1. β-Al0.75In0.5Ga0.75O3/β-AlIn0.25Ga0.75O3 heterostructure, (001) orientation, at the in-plane lattice constant of β-Ga2O3: an ML model of a dielectric-dependent hybrid + spin-orbit coupling (remark: this method failed a lab check) valence-band offset (β-Al0.75In0.5Ga0.75O3 minus β-AlIn0.25Ga0.75O3) 0.25 eV
2. NaTa0.25Sb0.75O3/SrHf0.75Sn0.25O3 on LaGaO3(001): an ML model of a dielectric-dependent hybrid + spin-orbit coupling (remark: this method failed a lab check) valence-band offset (NaTa0.25Sb0.75O3 minus SrHf0.75Sn0.25O3) -0.31 eV
3. β-Al1.25In0.5Ga0.25O3/β-Al0.25In0.25Ga1.5O3 heterostructure, (−201) orientation, at the in-plane lattice constant of β-In0.25Ga1.75O3: an ML model of a dielectric-dependent hybrid + spin-orbit coupling (remark: this method failed a lab check) valence-band offset (β-Al1.25In0.5Ga0.25O3 minus β-Al0.25In0.25Ga1.5O3) -0.08 eV
4. La0.5Bi0.5InO3/PbSnO3 on Sr0.5Pb0.5HfO3(001): an ML model of a dielectric-dependent hybrid + spin-orbit coupling (remark: this method failed a lab check) valence-band offset (La0.5Bi0.5InO3 minus PbSnO3) 0.10 eV
5. PbSn0.5Ti0.5O3/LaScO3 heterostructure, (001) orientation, at the in-plane lattice constant of KNbO3: an ML model of a dielectric-dependent hybrid + spin-orbit coupling (remark: this method failed a lab check) valence-band offset (PbSn0.5Ti0.5O3 minus LaScO3) 0.78 eV
6. SrZrO3/AgNbO3 heterostructure, (001) orientation, at the in-plane lattice constant of LaScO3: an ML model of a dielectric-dependent hybrid + spin-orbit coupling (remark: this method failed a lab check) valence-band offset (SrZrO3 minus AgNbO3) -1.31 eV
7. NaTaO3/BiIn0.5Y0.5O3 on SrTiO3(001): an ML model of a dielectric-dependent hybrid + spin-orbit coupling (remark: this method failed a lab check) valence-band offset (NaTaO3 minus BiIn0.5Y0.5O3) -1.22 eV
8. β-In0.5Ga1.5O3/β-Al0.5In0.5GaO3 on β-Al1.5In0.5O3(010): an ML model of a dielectric-dependent hybrid + spin-orbit coupling (remark: this method failed a lab check) valence-band offset (β-In0.5Ga1.5O3 minus β-Al0.5In0.5GaO3) -0.16 eV
9. BaZr0.75Ti0.25O3/KNbO3 heterostructure, (001) orientation, at the in-plane lattice constant of Sr0.5Ca0.5Zr0.25Ti0.75O3: an ML model of a dielectric-dependent hybrid + spin-orbit coupling (remark: this method failed a lab check) valence-band offset (BaZr0.75Ti0.25O3 minus KNbO3) -0.12 eV
10. YInO3/La0.5Y0.5LuO3 heterostructure, (001) orientation, at the in-plane lattice constant of BiScO3: an ML model of a dielectric-dependent hybrid + spin-orbit coupling (remark: this method failed a lab check) valence-band offset (YInO3 minus La0.5Y0.5LuO3) -0.31 eV
11. β-Al0.75In0.25GaO3/β-Al1.25In0.5Ga0.25O3 on β-Ga2O3(010): an ML model of a dielectric-dependent hybrid + spin-orbit coupling (remark: this method failed a lab check) valence-band offset (β-Al0.75In0.25GaO3 minus β-Al1.25In0.5Ga0.25O3) 0.16 eV
12. β-Al0.5In0.25Ga1.25O3/β-Al0.75Ga1.25O3 on β-In0.25Ga1.75O3(001): an ML model of a dielectric-dependent hybrid + spin-orbit coupling (remark: this method failed a lab check) valence-band offset (β-Al0.5In0.25Ga1.25O3 minus β-Al0.75Ga1.25O3) 0.09 eV
13. LaSc0.75In0.25O3/LaScO3 on SrTiO3(001): an ML model of a dielectric-dependent hybrid + spin-orbit coupling (remark: this method failed a lab check) valence-band offset (LaSc0.75In0.25O3 minus LaScO3) -0.01 eV
14. La0.5Y0.5Al0.25In0.75O3/Sr0.5Ca0.5ZrO3 heterostructure, (001) orientation, at the in-plane lattice constant of NdScO3: an ML model of a dielectric-dependent hybrid + spin-orbit coupling (remark: this method failed a lab check) valence-band offset (La0.5Y0.5Al0.25In0.75O3 minus Sr0.5Ca0.5ZrO3) 0.71 eV
15. La0.5Bi0.5ScO3/CaSnO3 heterostructure, (001) orientation, at the in-plane lattice constant of PrScO3: an ML model of a dielectric-dependent hybrid + spin-orbit coupling (remark: this method failed a lab check) valence-band offset (La0.5Bi0.5ScO3 minus CaSnO3) 1.52 eV
16. BaTiO3/PbHfO3 heterostructure, (001) orientation, at the in-plane lattice constant of SrTiO3: an ML model of a dielectric-dependent hybrid + spin-orbit coupling (remark: this method failed a lab check) valence-band offset (BaTiO3 minus PbHfO3) -0.50 eV
17. Sr0.5Pb0.5Hf0.25Ti0.75O3/La0.5Bi0.5ScO3 heterostructure, (001) orientation, at the in-plane lattice constant of KNbO3: an ML model of a dielectric-dependent hybrid + spin-orbit coupling (remark: this method failed a lab check) valence-band offset (Sr0.5Pb0.5Hf0.25Ti0.75O3 minus La0.5Bi0.5ScO3) -0.01 eV
18. KNbO3/PbSnO3 heterostructure, (001) orientation, at the in-plane lattice constant of Sr0.5Pb0.5SnO3: an ML model of a dielectric-dependent hybrid + spin-orbit coupling (remark: this method failed a lab check) valence-band offset (KNbO3 minus PbSnO3) -0.29 eV
19. β-Al0.5In0.5GaO3/β-AlIn0.25Ga0.75O3 heterostructure, (001) orientation, at the in-plane lattice constant of β-AlIn0.25Ga0.75O3: an ML model of a dielectric-dependent hybrid + spin-orbit coupling (remark: this method failed a lab check) valence-band offset (β-Al0.5In0.5GaO3 minus β-AlIn0.25Ga0.75O3) 0.39 eV
20. La0.5Bi0.5LuO3/CaSnO3 heterostructure, (001) orientation, at the in-plane lattice constant of SrZr0.5Sn0.5O3: an ML model of a dielectric-dependent hybrid + spin-orbit coupling (remark: this method failed a lab check) valence-band offset (La0.5Bi0.5LuO3 minus CaSnO3) 1.63 eV
21. SrSnO3/BaZr0.75Ge0.25O3 on PbSnO3(001): an ML model of a dielectric-dependent hybrid + spin-orbit coupling (remark: this method failed a lab check) valence-band offset (SrSnO3 minus BaZr0.75Ge0.25O3) -0.29 eV
22. LaScO3/CaSnO3 heterostructure, (001) orientation, at the in-plane lattice constant of SrTiO3: an ML model of a dielectric-dependent hybrid + spin-orbit coupling (remark: this method failed a lab check) valence-band offset (LaScO3 minus CaSnO3) 0.90 eV
23. Sr0.5Pb0.5Hf0.75Ge0.25O3/SrSnO3 heterostructure, (001) orientation, at the in-plane lattice constant of SrTiO3: an ML model of a dielectric-dependent hybrid + spin-orbit coupling (remark: this method failed a lab check) valence-band offset (Sr0.5Pb0.5Hf0.75Ge0.25O3 minus SrSnO3) 1.60 eV
24. CaZr0.25Ti0.75O3/BaTi0.5Ge0.5O3 heterostructure, (001) orientation, at the in-plane lattice constant of Y0.5Bi0.5GaO3: an ML model of a dielectric-dependent hybrid + spin-orbit coupling (remark: this method failed a lab check) valence-band offset (CaZr0.25Ti0.75O3 minus BaTi0.5Ge0.5O3) -0.20 eV